Machine-learning estimates, not calculations

Formula  Method  Interfacial work of separation [J m-2]
face-centered cubic lead(100) grown on cubic scandium trialuminide (111)  surrogate r²SCAN+rVV10  1.3
trigonal Ti3O(0001) grown on trigonal V6C5(0001)  surrogate r²SCAN+rVV10  6.6
D03 LaMg3(110) grown on cubic SrPd2(110)  surrogate r²SCAN+rVV10  2.5
R-3m PtCoO2(01-12) on Fm-3m Co2MnSi(110)  surrogate r²SCAN+rVV10  2.7
B1 neodymium monotelluride (100) grown on cubic scandium dodecaboride (111)  surrogate r²SCAN+rVV10  2.3
hexagonal niobium gallium carbide (0001) grown on B2 PrHg(110)  surrogate r²SCAN+rVV10  2.9
tetragonal pentamolybdenum trisilicide (110) grown on tetragonal pentatantalum trisilicide (110)  surrogate r²SCAN+rVV10  5.9
monoclinic titanium trisulfide (10-1) grown on cubic cesium bromide (110)  surrogate r²SCAN+rVV10  0.3